Approximate values from a learned model for materials that may not exist:

crystal & space group & system & functional & remark & result \\
\hline
Sr2Pt3 & Immm & - & ML-DFT (r2SCAN) & - & C$_{33}$ 131 GPa \\
BaGa$_{4}$O$_{7}$ & Pmn2$_{1}$ & Si dopant on a Ga site & ML-r2SCAN with HSE06 band edges & further charges may be stable & trap depth E$_{c}$ − E$_{t}$ (+/0) 0.00 eV \\
RhMg$_{2}$ & I4/mmm & - & ML-DFT (r2SCAN) & - & total magnetic moment per atom 0.000 μ_B/atom \\
GeSb2AsO7 & Fd-3m & - & ML-r2SCAN+U and HSE06 & - & electronic contribution to the polarizability 19.3 Å³ per formula unit \\
Ca$_{2}$Zn$_{6}$Sn$_{3}$ & P-62m & - & ML-DFT (r2SCAN) & - & ε″ (interband, 5 eV) 4.92 \\
Al$_{6}$Cr$_{3}$Ni$_{3}$As$_{8}$ & P2/m & - & ML-r2SCAN+rVV10 & - & C$_{33}$ 163 GPa \\
Mg$_{3}$MoB$_{8}$ & P6/mmm & - & ML-DFT (r2SCAN) & - & minimum unscreened plasma energy over polarizations 2.14 eV \\
La$_{3}$CuHg$_{3}$ & Imm2 & - & ML-DFT (r2SCAN) & - & DOS at the Fermi level 0.81 per eV per atom \\